{"formula": "K(NF6)2", "sg": "P-1, no. 2", "xc": "ML-r2SCAN+rVV10", "rate of change of the band gap with pressure [meV/GPa]": -10}
{"formula": "C28Cs16Cu2F8P2O10", "sg": "P-1, no. 2", "xc": "ML-r2SCAN+rVV10", "rate of change of the band gap with pressure [meV/GPa]": -3}
{"formula": "Ba3In2O4Se2", "sg": "I4/mmm, no. 139", "xc": "ML-r²SCAN", "rate of change of the band gap with pressure [meV/GPa]": 59}
{"formula": "ordered InAs0.8P0.2", "sg": "P-4m2, no. 115", "xc": "ML-r2SCAN+rVV10", "rate of change of the band gap with pressure [meV/GPa]": 84}
{"formula": "Li3(SeO4)F", "sg": "I4/mcm, no. 140", "xc": "ML-r²SCAN", "rate of change of the band gap with pressure [meV/GPa]": 38}
{"formula": "LiV2O5", "sg": "Cmc21, no. 36", "xc": "ML-r2SCAN+U", "rate of change of the band gap with pressure [meV/GPa]": -17}
{"formula": "Ag2ScLuS4", "sg": "I-4", "xc": "ML-r²SCAN", "rate of change of the band gap with pressure [meV/GPa]": -18}
{"formula": "CaSO3", "sg": "Pnma, no. 62", "xc": "ML-r²SCAN", "rate of change of the band gap with pressure [meV/GPa]": -6}
{"formula": "CaZnS2", "sg": "Pnma, no. 62", "xc": "ML-r²SCAN", "rate of change of the band gap with pressure [meV/GPa]": -41}
{"formula": "C6H5IN2O2", "sg": "P-1, no. 2", "xc": "ML-r2SCAN+rVV10", "rate of change of the band gap with pressure [meV/GPa]": -130}
{"formula": "Sr5P3F", "sg": "P63/mcm", "xc": "ML-r²SCAN", "rate of change of the band gap with pressure [meV/GPa]": -30}
{"formula": "SrScAlHgO6", "sg": "C2/c, no. 15", "xc": "ML-r²SCAN", "rate of change of the band gap with pressure [meV/GPa]": 9}
{"formula": "Rb2WO4", "sg": "Pnma, no. 62", "xc": "ML-r2SCAN+rVV10", "rate of change of the band gap with pressure [meV/GPa]": 135}
{"formula": "AgBeCrF6", "sg": "C2/c, no. 15", "xc": "ML-r2SCAN+U", "rate of change of the band gap with pressure [meV/GPa]": -58}
{"formula": "MgSb2F12", "sg": "P-1, no. 2", "xc": "ML-r2SCAN+rVV10", "rate of change of the band gap with pressure [meV/GPa]": 3}
{"formula": "MnSb(PO4)2", "sg": "C2/m, no. 12", "xc": "ML-r²SCAN", "rate of change of the band gap with pressure [meV/GPa]": -4}
{"formula": "AlBSeO", "sg": "Cc", "xc": "ML-r²SCAN", "rate of change of the band gap with pressure [meV/GPa]": -95}
{"formula": "BaAl2ZrO6", "sg": "P-1, no. 2", "xc": "ML-r2SCAN+U", "rate of change of the band gap with pressure [meV/GPa]": 26}
{"formula": "NaIO2F2", "sg": "Cmcm, no. 63", "xc": "ML-r²SCAN", "rate of change of the band gap with pressure [meV/GPa]": -46}
{"formula": "P7Li11NO4", "sg": "P21, no. 4", "xc": "ML-r2SCAN+rVV10", "rate of change of the band gap with pressure [meV/GPa]": -9}
{"formula": "ordered RuSe0.5S1.5", "sg": "P21, no. 4", "xc": "ML-r²SCAN", "rate of change of the band gap with pressure [meV/GPa]": -4}
{"formula": "Rb3BiO3", "sg": "C2/m, no. 12", "xc": "ML-r²SCAN", "rate of change of the band gap with pressure [meV/GPa]": 36}
{"formula": "Pb5(VO4)3Cl", "sg": "P63/m, no. 176", "xc": "ML-r²SCAN", "rate of change of the band gap with pressure [meV/GPa]": -58}
{"formula": "PbGa4O7", "sg": "Pmn21, no. 31", "xc": "ML-r²SCAN", "rate of change of the band gap with pressure [meV/GPa]": -3}